| Crystal | Space group | Case | Theory | Result |
|---|---|---|---|---|
| La2SrSnO6 | P21/c | at 300 K | ML-r2SCAN | monoisotopic lattice thermal conductivity 2.3 W/(m·K) |
| MgCoFeO4 | P4_122 | at 300 kelvin | ML-r2SCAN | monoisotopic lattice thermal conductivity 27 W/(m·K) |
| Dy2CuB8O16 | P21/c | at 300 K | ML-r2SCAN | monoisotopic lattice thermal conductivity 4 W/(m·K) |
| Ba4Y2O7 | P21/c | at 300 K | ML-r2SCAN | monoisotopic lattice thermal conductivity 1.2 W/(m·K) |
| Ag2SiTe2Se | Cmc2_1 | at 300 kelvin | ML-r2SCAN | monoisotopic lattice thermal conductivity 0.5 W/(m·K) |
| Cs2WO2S2 | Pnma | temperature: 300 | ML-r2SCAN | Tr(κL)/3 of the isotopically pure material at 300 K (BTE, r2SCAN functional) 0.5 W/(m·K) |
| CsGdCr2O8 | P-1 | temperature: 300 | ML-r2SCAN | Tr(κL)/3 of the isotopically pure material at 300 K (BTE, r2SCAN functional) 0.9 W/(m·K) |
| PbFCl-type LaSF | - | at 300 kelvin | ML-r2SCAN | monoisotopic lattice thermal conductivity 5 W/(m·K) |
| Tl2Pb2USe6 | C2/m | at 300 kelvin | ML-r2SCAN+rVV10 | monoisotopic lattice thermal conductivity 0.7 W/(m·K) |
| Hg2SnGeP4 | I-4 | - | ML-r2SCAN | Tr(κL)/3 of the isotopically pure material at 300 K (BTE, r2SCAN functional) 2.1 W/(m·K) |
| BaSn3S6 | P2_1/m | at 300 kelvin | ML-r2SCAN | monoisotopic lattice thermal conductivity 1.2 W/(m·K) |
| BaGeP2 | P41212 | - | ML-r2SCAN | Tr(κL)/3 of the isotopically pure material at 300 K (BTE, r2SCAN functional) 1.3 W/(m·K) |
| CaMg2Ga2N4 | Cm | - | ML-r2SCAN | Tr(κL)/3 of the isotopically pure material at 300 K (BTE, r2SCAN functional) 10 W/(m·K) |
| YCu7O12 | Im-3 | at 300 kelvin | ML-r2SCAN | monoisotopic lattice thermal conductivity 12 W/(m·K) |
| Mn8SeS3O28 | P4/mcc | - | ML-r2SCAN+rVV10 | Tr(κL)/3 of the isotopically pure material at 300 K (BTE, r2SCAN functional) 7 W/(m·K) |
| Sc2SnTe4 | R-3m | - | ML-r2SCAN+rVV10 | Tr(κL)/3 of the isotopically pure material at 300 K (BTE, r2SCAN functional) 2.3 W/(m·K) |
| Ba2SrUO6 | P21/c | - | ML-r2SCAN | Tr(κL)/3 of the isotopically pure material at 300 K (BTE, r2SCAN functional) 1.6 W/(m·K) |
| RbBa3BiO6 | R-3c | temperature: 300 | ML-r2SCAN | Tr(κL)/3 of the isotopically pure material at 300 K (BTE, r2SCAN functional) 2.5 W/(m·K) |
| NaNiPO4 | Cc | at 300 K | ML-r2SCAN+U | monoisotopic lattice thermal conductivity 2.4 W/(m·K) |
| SrFe5Cu3Sb2H3O18 | Ima2 | at 300 K | ML-r2SCAN+U | monoisotopic lattice thermal conductivity 4 W/(m·K) |
| Tl2CdCoF7 | C2/c | - | ML-r2SCAN | Tr(κL)/3 of the isotopically pure material at 300 K (BTE, r2SCAN functional) 0.6 W/(m·K) |
| NaLiZnTe2 | I-4m2 | - | ML-r2SCAN+rVV10 | Tr(κL)/3 of the isotopically pure material at 300 K (BTE, r2SCAN functional) 1.3 W/(m·K) |
| Sr2CaLa2Y4O12 | P-1 | at 300 kelvin | ML-r2SCAN | monoisotopic lattice thermal conductivity 3.1 W/(m·K) |
| Sr2CaIn2As4 | C2/m | at 300 kelvin | ML-r2SCAN+rVV10 | monoisotopic lattice thermal conductivity 1.5 W/(m·K) |
| Gd2YLuIrO8 | P-1 | at 300 K | ML-r2SCAN | monoisotopic lattice thermal conductivity 4 W/(m·K) |
| InSnTe3 | R-3 | temperature: 300 | ML-r2SCAN+rVV10 | Tr(κL)/3 of the isotopically pure material at 300 K (BTE, r2SCAN functional) 1.4 W/(m·K) |
| Ca6Y2Ga4O15 | C2 | at 300 kelvin | ML-r2SCAN | monoisotopic lattice thermal conductivity 1.8 W/(m·K) |
| SnSb2O7 | Pnma | at 300 kelvin | ML-r2SCAN+rVV10 | monoisotopic lattice thermal conductivity 17 W/(m·K) |
| Cs2SrEuBi2 | P-3m1 | temperature: 300 | ML-r2SCAN+rVV10 | Tr(κL)/3 of the isotopically pure material at 300 K (BTE, r2SCAN functional) 0.7 W/(m·K) |
| Sr3ZnSb2O9 | Cm | at 300 K | ML-r2SCAN | monoisotopic lattice thermal conductivity 1.6 W/(m·K) |
| MgWO4 | I4_1/a | at 300 kelvin | ML-r2SCAN | monoisotopic lattice thermal conductivity 2.4 W/(m·K) |
| YCuO3 | R-3c | at 300 kelvin | ML-r2SCAN | monoisotopic lattice thermal conductivity 2.4 W/(m·K) |